Approximate values from a learned model for materials that may not exist (not first-principles results):

ML-r2SCAN with HSE06 band edges run on ErAs/β-Ga2O3(001) interface (remark: this method failed a lab check; 4f levels left out) finished: electron barrier = 0.10 eV
ML-r2SCAN with HSE06 band edges run on Pd2Ge/GaP(100) interface (remark: this method failed a lab check) finished: electron barrier = 1.34 eV
ML-r2SCAN with HSE06 band edges run on NiB/GaN(000-1) interface (remark: this method failed a lab check) finished: electron barrier = 0.49 eV
ML-r2SCAN with HSE06 band edges run on IrGa/Ga2AsP(001) interface (remark: this method failed a lab check) finished: electron barrier = 1.09 eV
ML-r2SCAN with HSE06 band edges run on PtGe2/c-BN(110) interface (remark: this method failed a lab check) finished: electron barrier = 2.50 eV
ML-r2SCAN with HSE06 band edges run on GdSi2 on AlGaAs2(001) (remark: this method failed a lab check; 4f levels left out) finished: electron barrier = 0.84 eV
ML-r2SCAN with HSE06 band edges run on Ti3Cu4/AlN(000-1) interface (remark: this method failed a lab check) finished: electron barrier = 1.67 eV
ML-r2SCAN with HSE06 band edges run on HfRh on AlN(000-1) (remark: this method failed a lab check) finished: electron barrier = 2.37 eV
ML-r2SCAN with HSE06 band edges run on LuSi on ZnSe(001) (remark: this method failed a lab check) finished: electron barrier = 0.65 eV
ML-r2SCAN with HSE06 band edges run on Ru2P/SiGe(110) interface (remark: this method failed a lab check) finished: electron barrier = 0.64 eV
ML-r2SCAN with HSE06 band edges run on ZrBi/Si(111) interface, with segregated Sc (remark: this method failed a lab check) finished: electron barrier = 0.23 eV
ML-r2SCAN with HSE06 band edges run on Y5Sn3 on Si(111) (remark: this method failed a lab check) finished: electron barrier = 0.28 eV
ML-r2SCAN with HSE06 band edges run on IrO2/H-terminated diamond(100) interface (remark: this method failed a lab check) finished: electron barrier = 4.91 eV
ML-r2SCAN with HSE06 band edges run on Cr3Ge/β-Ga2O3(100) interface (remark: this method failed a lab check) finished: electron barrier = 0.48 eV
ML-r2SCAN with HSE06 band edges run on Pt2Sn3/AlGaN2(000-1) interface (remark: this method failed a lab check) finished: electron barrier = 2.58 eV
ML-r2SCAN with HSE06 band edges run on MoRh3/diamond(111) interface (remark: this method failed a lab check) finished: electron barrier = 4.28 eV
ML-r2SCAN with HSE06 band edges run on ScAl3 on Ga2AsP(110) (remark: this method failed a lab check) finished: electron barrier = 0.90 eV
ML-r2SCAN with HSE06 band edges run on CoZn13/4H-SiC(0001) interface (remark: this method failed a lab check) finished: electron barrier = 1.42 eV
ML-r2SCAN with HSE06 band edges run on Rh2Sn/ZnSe(110) interface (remark: this method failed a lab check) finished: electron barrier = 1.07 eV
ML-r2SCAN with HSE06 band edges run on WNi4/Ge(110) interface (remark: this method failed a lab check) finished: electron barrier = 0.58 eV
ML-r2SCAN with HSE06 band edges run on AuGa/InAs(110) interface (remark: this method failed a lab check) finished: electron barrier = -0.31 eV
ML-r2SCAN with HSE06 band edges run on Hf2Si/BeTe(001) interface (remark: this method failed a lab check) finished: electron barrier = 1.65 eV
ML-r2SCAN with HSE06 band edges run on BaGe/AlN(0001) interface (remark: this method failed a lab check) finished: electron barrier = 1.57 eV
ML-r2SCAN with HSE06 band edges run on Ni3Si/O-terminated diamond(100) interface (remark: this method failed a lab check) finished: electron barrier = 3.31 eV